Please note that all values here are machine-learned estimates of the indicated method's results, not actual calculations or measurements. Some random noise has been added.

As for a single As4V defect in Ge (germanium) after capturing interstitial fluorine (remark: all defects neutral), the interstitial-to-cluster binding energy with ML-DFT-HSE06 comes out at 0.5 eV.
In this work, the dopant segregation energy for an interstitial platinum atom at the SiGe (001) face beneath a layer of Gd$_3$Si$_5$ (remark: an idealized interface) at the ML-DFT-r2SCAN level is -4.14 eV.
Q: What is the ML-DFT-r2SCAN work of separation after relaxation for gold (001) deposited over sulfur at an areal density of 4.1 nm^-2 on hafnium oxide (111) (baddeleyite structure) (remark: not checked against measurements)? A: 0.10 J m⁻².
Estimated complex binding energy for neutral pair from neutral constituents (positive means attraction) for a Be–Si defect pair (Be_In–Si_P) in indium phosphide (ML-DFT-HSE06): 0.1 eV.
In ML-DFT-r2SCAN, the relaxed work of separation (cost per unit area of detaching the film, with the impurity on the more favourable face) associated with the nickel monoaluminide (110)/Y-terminated yttrium diboride (11$\bar{2}$1) (aluminium diboride type) stack with 4.9 atoms of sulfur per square nanometre between the layers (remark: not checked against measurements) is about 0.8 J m⁻².
Note on a film of nickel monoaluminide (110) on VSi-terminated trivanadium silicide (001) (A15 type) with 0.67 ML of silicon at the interface (remark: this method has passed no lab check, and failed one on pairs that react): relaxed work of separation (impurity left on the energetically preferred surface) with ML-r2SCAN+rVV10 is 3.00 J m⁻².
Property: best-site segregation energy (interface minus semiconductor interior); system: sulfur on the Si sublattice at an interface site in the niobium pentoxide/silicon (001) stack (remark: an idealized interface; a learned potential made the glass); ML-DFT-r2SCAN value: -2.9 eV.
Within ML-DFT-HSE06, the binding energy (positive if they attract) (between neutral defects) for the carbon-lithium pair (C_Zr–Li_i) in zircon (ZrSiO4) comes to 2.44 eV.
Density functional theory with ML-DFT-r2SCAN puts the best-site segregation energy (interface minus semiconductor interior) for the gold interstitial at the interface of V$_3$Ge on SiGe (110) (remark: an idealized interface) at -3.09 eV.
The predicted E_bind (isolated defects minus complex) for neutral defects for the Mn–Ag complex (Mn_i–Ag_i) in zincblende SiGe (an ordered alloy), using ML-DFT-HSE06, is 0.65 eV.
